Estimates for ideal, clean interfaces

| Compound | Functional | Remark | Result |
|---|---|---|---|
| hexagonal Hf3Al3C5 (0001) deposited on orthorhombic AgCuS (010) | estimated r2SCAN+rVV10 | this method failed a lab check: work of separation | interface separation energy 2.2 J/m² |
| marcasite-type NiSb2 (101) deposited on cubic GaP (110) | estimated r2SCAN+rVV10 | this method failed a lab check: work of separation | interface separation energy 0.9 J/m² |
| orthorhombic NiGe (001) deposited on tetragonal MnO2 (101) | estimated r2SCAN+rVV10 | this method failed a lab check: work of separation | interface separation energy 1.8 J/m² |
| cubic La (111) deposited on tetragonal Hf3Te2 (001) | estimated r2SCAN+rVV10 | - | interface separation energy 1.3 J/m² |
| rock-salt HoS (100) deposited on rock-salt LiF (100) | estimated r2SCAN+rVV10 | this method failed a lab check: work of separation | interface separation energy 0.6 J/m² |
| orthorhombic ScSi (010) deposited on orthorhombic BaPd (111) | estimated r2SCAN+rVV10 | - | interface separation energy 1.5 J/m² |
| Pm-3n V3Si(110) on P-3m1 Er2O2Se(0001) | estimated r2SCAN+rVV10 | this method failed a lab check: work of separation | interface separation energy 2.5 J/m² |
| La (111)/SrHfO3 (001) (orthorhombic perovskite type) interface | estimated r2SCAN+rVV10 | this method failed a lab check: a work of adhesion's change between two substrates | work of interfacial separation per unit area 1.6 J/m² |
| hexagonal PdTe (10-10) deposited on cubic NaBr (100) | estimated r2SCAN+rVV10 | this method failed a lab check: work of separation | interface separation energy 0.2 J/m² |
| Pd (111)/N-terminated Ta2N (11−21) (ε-Fe2N type) interface | estimated r2SCAN+rVV10 | this method has passed no lab check, and failed one on pairs that react | work of interfacial separation per unit area 3 J/m² |
| C15 YPt2 (100) deposited on orthorhombic Cr3C2 (001) | estimated r2SCAN+rVV10 | - | interface separation energy 3.5 J/m² |
| Sb (0001)/BiOCl (001) (matlockite type) interface | estimated r2SCAN+rVV10 | this method failed a lab check: a work of adhesion's change between two substrates | work of interfacial separation per unit area 0.3 J/m² |
| tetragonal Co2B (101) deposited on orthorhombic ScAlN2 (110) [wurtzite (10-10)] | estimated r2SCAN+rVV10 | this method failed a lab check: work of separation | interface separation energy 2.3 J/m² |
| cubic TaC (100) deposited on rhombohedral Ni3C (10-14) | estimated r2SCAN+rVV10 | - | interface separation energy 3.5 J/m² |
| trigonal SiO2 (10-11) deposited on cubic Lu2Ti2O7 (110) | estimated r2SCAN+rVV10 | - | interface separation energy 1.3 J/m² |
| Al3Sc (111)/Ti-terminated Ti2GaC (0001) (211 MAX type) interface | estimated r2SCAN+rVV10 | this method has passed no lab check, and failed one on pairs that react | work of interfacial separation per unit area 3.7 J/m² |